{"formula": "NiTe2–1L-PdSe2 interface", "xc": "ML-r²SCAN+rVV10", "unrelaxed separation energy per unit area [J m-2]": 0.3}
{"formula": "PtTe–1L-BiOCl interface", "xc": "ML-r²SCAN+rVV10", "unrelaxed separation energy per unit area [J m-2]": 0.2}
{"formula": "Rh (100)–1L-InSe interface", "xc": "ML-r²SCAN+rVV10", "unrelaxed separation energy per unit area [J m-2]": 1.9}
{"formula": "monolayer PtS2 on IrTe2", "xc": "ML-r²SCAN+rVV10", "unrelaxed separation energy per unit area [J m-2]": 0.3}